ML-DFT-r2SCAN gives Mg2RhSn [P21/m] an elastic anisotropy (universal index) of 1.56.
ML-DFT-r2SCAN predicts that InSb3Te6 [R-3m] has an elastic anisotropy (universal index) of 1.86.
ML-DFT-r2SCAN gives Sc6In3Ga3Si4Rh2 [Pm] an elastic anisotropy (universal index) of 0.272.
ML-r2SCAN+rVV10 predicts that CrTi2Te6 [P-3m1] has an elastic anisotropy (universal index) of 1.41.
ML-DFT-r2SCAN gives PtMnTi2C [P4/mmm] an elastic anisotropy (universal index) of 0.36.
ML-r2SCAN+rVV10 predicts that Sn2SiAsBi2 [P-4m2] has an elastic anisotropy (universal index) of 2.71.
ML-DFT-r2SCAN gives Pd3IrCa2B4 [P-4m2] an elastic anisotropy (universal index) of 0.64.
ML-DFT-r2SCAN predicts that V2FeTe4 [Cm] has an elastic anisotropy (universal index) of 0.230.
ML-DFT-r2SCAN predicts that B2ZrGa [I4/mmm] has an elastic anisotropy (universal index) of 0.46.
ML-DFT-r2SCAN gives ZnAu4Pt3 [R-3m] an elastic anisotropy (universal index) of 1.59.
ML-r2SCAN+rVV10 predicts that AgAsSb3 [Cmc21] has an elastic anisotropy (universal index) of 2.57.
ML-r2SCAN+rVV10 predicts that Sr8Te3Se3O2 [P2/c] has an elastic anisotropy (universal index) of 0.53.